According to ML-HSE06 hybrid DFT, a P vacancy (V_P) in MgSnAsP (space group Cc, No. 9) (remark: further charges may be stable) has a transition level above valence band (0/-1) of 1.0 eV.
At the ML-r2SCAN with HSE06 band edges level, Mo at the Ta position (Mo_Ta) in Sr2GaTaO6 (strontium gallium tantalate) (space group I4/m, No. 87) (remark: further charges may be stable) shows a transition level above valence band (0/-1) of 4.0 eV.
According to ML-r2SCAN+rVV10 with HSE06 band edges, antisite Ge on the Sb sublattice (Ge_Sb) in Y2GeSb4S10 (space group P4_2/mbc, No. 135) (remark: further charges may be stable) has a transition level above valence band (0/-1) of 0.3 eV.
According to ML-HSE06 hybrid DFT, interstitial N (N_i) in GaN (gallium mononitride) (space group P4_2/mnm, No. 136) (remark: further charges may be stable) has a transition level above valence band (0/-1) of 2.4 eV.
At the ML-r2SCAN with HSE06 band edges level, C vacancy in Na2B5C2N3 (space group C2) (remark: further charges may be stable) shows a transition level above valence band (0/-1) of 1.7 eV.
At the ML-r2SCAN+rVV10 with HSE06 band edges level, Li at the Sr position (Li_Sr) in SrS (strontium monosulfide) (space group Fm-3m, No. 225) (remark: further charges may be stable) shows a transition level above valence band (0/-1) of 0.6 eV.
According to ML-r2SCAN with HSE06 band edges, antisite P on the S sublattice (P_S) in Li6PS5At (space group Cc, No. 9) (remark: further charges may be stable) has a transition level above valence band (0/-1) of 1.7 eV.
At the ML-r2SCAN+rVV10 with HSE06 band edges level, Li at the Cd position (Li_Cd) in CdSe (cadmium(II) selenide) (space group F-43m, No. 216) (remark: further charges may be stable) shows a transition level above valence band (0/-1) of 0.1 eV.